# Approximate values from a learned model for known or invented materials

GdNiP (F-43m, no. 216) / ML-r2SCAN / effective mass of a hole (m*h) 0.45 mₑ
C10H11NOSe (P-1, no. 2) / ML-r2SCAN+rVV10 / effective mass of a hole (m*h) 6.1 mₑ
CdMn(TeO4)2 (P4_32_12, no. 96) / ML-r2SCAN+U / effective mass of a hole (m*h) 15.1 mₑ
BaTePo (Cc, no. 9) / ML-r2SCAN+rVV10 / effective mass of a hole (m*h) 0.57 mₑ
Ge2K3AuP2 (P6_3/mmc, no. 194) / ML-r2SCAN+rVV10 / effective mass of a hole (m*h) 0.58 mₑ
BiLiOSe (P4/nmm, no. 129) / ML-HSE06 with spin-orbit coupling where it matters, averaged at 300 K, over all directions / average effective mass of holes with the HSE06 hybrid functional 0.49 mₑ
Na2ScPuP4 (P2/m, no. 10) / ML-r2SCAN+rVV10 / effective mass of a hole (m*h) 1.00 mₑ
K3Sr2PaO6 (C2/m) / ML-r2SCAN / effective mass of a hole (m*h) 5.2 mₑ
C14H10N4O6Zn (P-1, no. 2) / ML-r2SCAN+rVV10 / effective mass of a hole (m*h) 10.8 mₑ
Rb4ZrTe4 (P42/nmc) / ML-r2SCAN+rVV10 / effective mass of a hole (m*h) 3.8 mₑ
Li5V4O12F (P2_1/c, no. 14) / ML-r2SCAN+rVV10 / effective mass of a hole (m*h) 9.9 mₑ
Y2B2O7 (I-4, no. 82) / ML-r2SCAN+U / effective mass of a hole (m*h) 5.3 mₑ